# Neural-network predictions for known or invented materials (not calculations)

| Crystal | Symmetry | System | Theory | Remark | Result |
|---|---|---|---|---|---|
| Nb2Fe | I4/mcm, tetragonal | (332) face | ML-r²SCAN | - | work function φ 4.14 eV |
| Eu2CBi | Cc, monoclinic | (11-2) face | ML-r²SCAN | - | surface energy 0.55 J/m2 |
| Mn5VCl12 | R3m, rhombohedral | 300 K | ML-r2SCAN+U+rVV10 | - | isotopically pure κph 2.57 W/m-K |
| Fm-3m CaSe (100)/R-3m RbTmS2 (0001) | - | - | ML-r2SCAN+rVV10 with HSE06 band edges | 4f levels left out | VBO (CaSe relative to RbTmS2) -2.53 eV |
| Cs3InSb2 | Immm | Sb vacancy | ML-DD-RSH-CAM | further charges may be stable | acceptor ionization energy (-/0) 1.47 eV |
| Ga3Ni3Ge4 | Ibam, orthorhombic | - | ML-HSE | - | estimated band gap 0.00 eV |
| Cs2GeW3O12 | R-3m | - | ML-r²SCAN | - | hole effective mass mh* 2.79 m_e |
| C8H4CuP4NiS4 | P42/mmc, tetragonal | - | ML-HSE | - | estimated band gap 1.02 eV |
| Li5Sc2Hg2Cl11 | I4/mmm, tetragonal | - | ML-r2SCAN+rVV10 | - | electron band mass 2.05 m_e |
| CsSrSb | R-3m | (10-11) surface | ML-r2SCAN+rVV10 | - | VBM depth below vacuum 2.61 eV |
| junction between Ba0.5Sr0.5Hf0.5Sn0.5O3 and LaScO3, pseudomorphic on BaSn0.5Ge0.5O3(001) | - | - | an ML model of a dielectric-dependent hybrid + SOC | this method failed a lab check | CBO (LaScO3 relative to Ba0.5Sr0.5Hf0.5Sn0.5O3) -0.01 eV |
| KTaO3/BiIn0.25Lu0.75O3 on SrTiO3(001) | - | - | an ML model of a dielectric-dependent hybrid + SOC | this method failed a lab check | CBO (BiIn0.25Lu0.75O3 relative to KTaO3) 1.04 eV |
| ordered Mg0.75Zn0.25H6S2O6 | P-1, triclinic | - | ML-HSE | - | estimated band gap 5.10 eV |
| K6HCl2F3 | C2/m, monoclinic | - | ML-r2SCAN+rVV10 | - | hole effective mass mh* 13.8 m_e |
| amorphous O50Si37Ti13 oxide | - | - | an ML model of a learned potential | - | mass density ρm 2.76 g/cm^3 |
| Zn3In20Ag10Sn5 | P1, triclinic | - | ML-r²SCAN | - | E_f 0.03 eV atom⁻¹ |
| 1L MoSSe (Se side down) supported on Al (111) | - | - | ML-r2SCAN+rVV10 | - | unrelaxed separation energy per unit area 0.41 J/m2 |
| Fm-3m BaO (100)/P-3c1 Mg4Ta2O9 (0001) | - | - | ML-r2SCAN+rVV10 with HSE06 band edges | - | VBO (BaO relative to Mg4Ta2O9) 2.00 eV |
| Ti2Zn2GaAl | P-6m2 | - | ML-r²SCAN | - | bulk modulus B 119 GPa |
| β-In0.5Ga1.5O3/β-Ga2O3 on β-Ga2O3(−201) | - | - | an ML model of a dielectric-dependent hybrid + SOC | this method failed a lab check | CBO (β-Ga2O3 relative to β-In0.5Ga1.5O3) 0.17 eV |
| PdBi2/InGaP2 (110) contact | - | - | ML-r²SCAN | - | interfacial energy 0.64 J/m2 |
| Rb3CeAc2Te6 | C2/m, monoclinic | - | ML-r2SCAN+rVV10 | - | E_f -1.72 eV atom⁻¹ |
| amorphous Al28.7Sr8.6Hf3.7O59 | - | - | ML-r²SCAN | a learned potential made the glass | static dielectric constant 10.1 |
| Sr2Bi2O2Se3 | C2/m | Ni on Bi's site, in the growth that favours it most | ML-r2SCAN with HSE06 band edges | further charges may be stable | defect formation energy with EF halfway between the VBM and CBM 0.80 eV |
| Y | Fm-3m, cubic | single ruthenium impurity atom | ML-r²SCAN | - | enthalpy of solution from the pure element 0.02 eV |
| junction between Si1−xGex (x = 0.90625) and Si1−xGex (x = 0.65625), pseudomorphic on Ge(001) | - | - | ML-HSE06 + SOC | this method failed a lab check | VBO (Si0.09375Ge0.90625 relative to Si0.34375Ge0.65625) 0.14 eV |
| amorphous Sc20.4Ta9.8Ti4.9O64.9 | - | - | ML-HSE | a learned potential made the glass | estimated Eg (with band tails) 4.56 eV |
| Tl(0001) on TiSi(001) (FeB structure) | - | - | ML-r2SCAN+rVV10 | this method failed a lab check | interfacial work of separation 1.27 J/m2 |
| NiGaAs | R-3m, rhombohedral | - | ML-r²SCAN | - | bulk modulus B 102 GPa |
| ordered ScCuSe0.5S1.5 | C2/m, monoclinic | - | ML-r2SCAN+rVV10 | - | hole effective mass mh* 0.67 m_e |
| Zr4C3Br2 | P-3m1 | (0001) surface | an ML model of the study of adsorption in HSE06+D4 (starting from r2SCAN's structures) | - | H adsorption energy (HSE06+D4) 0.57 eV |
| two-layer VPS3 slab | - | - | ML-r2SCAN+rVV10 | this method failed a lab check | work of adhesion 0.264 J/m2 |